According to ML-r2SCAN+rVV10, spinel Cr2CuTe4 has a C12 of 51 GPa.
According to ML-DFT (r2SCAN), Ba3O6S (Cmc21) has a C12 of 30 GPa.
At the ML-DFT (r2SCAN) level, V5Ge7 (I4mm) shows a C12 of 78 GPa.
According to ML-DFT (r2SCAN), SnTlTi6 (Pm-3) has a C12 of 64 GPa.
At the ML-DFT (r2SCAN) level, Y2Sc2FeSi2Ni (Cm) shows a C12 of 59 GPa.
According to ML-DFT (r2SCAN), Sr5Ni4PRh3Au (P1) has a C12 of 50 GPa.
At the ML-r2SCAN+U level, FeCr2Mg2Y2O15 (Pm) shows a C12 of 48 GPa.
According to ML-DFT (r2SCAN), LaRhPtAs2 (P4/nmm) has a C12 of 100 GPa.
According to ML-DFT (r2SCAN), AlCuRhBa (R3m) has a C12 of 56 GPa.
According to ML-DFT (r2SCAN), Al6Au2Pd (Immm) has a C12 of 92 GPa.
At the ML-DFT (r2SCAN) level, Tb5Ge3B (P63/mcm) shows a C12 of 47 GPa.
At the ML-DFT (r2SCAN) level, Rh2Zr (I4/mmm) shows a C12 of 173 GPa.
At the ML-DFT (r2SCAN) level, Ca2Ge4PtB4 (Fmmm) shows a C12 of 44 GPa.
At the ML-DFT (r2SCAN) level, Ta2CrFe2Mo4 (C2/m) shows a C12 of 150 GPa.
At the ML-DFT (r2SCAN) level, Au5Ni6 (P63/mmc) shows a C12 of 143 GPa.
According to ML-r2SCAN+rVV10, C8H12BrFO3 (P1) has a C12 of 8 GPa.
At the ML-DFT (r2SCAN) level, PbY3C (Pm-3m) shows a C12 of 33 GPa.
At the ML-DFT (r2SCAN) level, InAgPd2Zn4 (Amm2) shows a C12 of 103 GPa.
At the ML-DFT (r2SCAN) level, CuIr4Mg8 (I4/mmm) shows a C12 of 63 GPa.
According to ML-DFT (r2SCAN), Zn2NiSr (R3m) has a C12 of 51 GPa.
At the ML-r2SCAN+rVV10 level, dirubidium selenide (Rb2Se) (Fm-3m) shows a C12 of 9 GPa.
At the ML-DFT (r2SCAN) level, CoV2Nb3 (P4/mmm) shows a C12 of 137 GPa.
At the ML-DFT (r2SCAN) level, Zn2InP4Ru5 (R-3m) shows a C12 of 135 GPa.
At the ML-r2SCAN+rVV10 level, Sr2BaTe3 (P21/m) shows a C12 of 18 GPa.